Machine-learning estimates, not calculations

compound & space group & case & method & result \\
\hline
monoclinic HfO2 & P21/c & Cu on Hf's site next to Mg on Hf's site & surrogate HSE06 & complex binding energy, Cu_Hf(-1) + Mg_Hf(-2) → Cu_Hf–Mg_Hf(-3) 0.23 eV \\
θ-Al2O3 & C2/m & one Mg atom in place of a host Al atom in the first coordination shell of the Mo-on-Al substitution & ML-predicted HSE06 & energy gain upon Mg_Al(-1) + Mo_Al(0) → Mg_Al–Mo_Al(-1) 0.08 eV \\